| crystal | method | work per unit area to rigidly separate the interface [J/m²] |
|---|---|---|
| ML SnS2/Re(0001) | ML-r2SCAN+rVV10 | 6.5 |
| ML PtS2/Pd(110) | ML-r2SCAN+rVV10 | 1.9 |
| ML HfSe2/Pd(111) | ML-r2SCAN+rVV10 | 1.2 |
| ML WS2/VS2 | ML-r2SCAN+rVV10 | 0.3 |
| ML MoSSe (Se side down)/Au(111) | ML-r2SCAN+rVV10 | 0.6 |
| ML SnSe2/TaSe2 | ML-r2SCAN+rVV10 | 0.2 |
| monolayer MoSSe (Se side down) on Ti3C2Cl2 | ML-r2SCAN+rVV10 | 0.3 |
| ML α-In2Se3 (octahedral In down)/TaN(110) | ML-r2SCAN+rVV10 | 4.5 |
| ML Bi2Te3/Mg(10-10) | ML-r2SCAN+rVV10 | 0.8 |
| ML arsenene/TiC(100) | ML-r2SCAN+rVV10 | 0.6 |
| ML GaTe/Ga(010) | ML-r2SCAN+rVV10 | 0.4 |
| monolayer ZrS2 on WSi2(110) | ML-r2SCAN+rVV10 | 1.0 |
| ML GaTe/Cr(100) | ML-r2SCAN+rVV10 | 3.3 |
| ML Bi2Se3/TaS2 | ML-r2SCAN+rVV10 | 0.3 |
| monolayer PtSe2 on Zn(10-10) | ML-r2SCAN+rVV10 | 0.5 |
| ML MoSSe (Se side down)/Ni(100) | ML-r2SCAN+rVV10 | 1.5 |
| ML GeSe/As(01-12) | ML-r2SCAN+rVV10 | 0.4 |
| ML WSi2N4/PtTe | ML-r2SCAN+rVV10 | 0.3 |
| ML BiOBr/IrO2(110) | ML-r2SCAN+rVV10 | 0.7 |
| ML SnS2/Ni(111) | ML-r2SCAN+rVV10 | 2.8 |
| ML GaTe/Ta2Se | ML-r2SCAN+rVV10 | 0.3 |
| ML Bi2Se3/NiAl(110) | ML-r2SCAN+rVV10 | 1.6 |
| ML ZrS3/NiSi2(110) | ML-r2SCAN+rVV10 | 0.4 |
| ML BiOI/Fe(110) | ML-r2SCAN+rVV10 | 0.8 |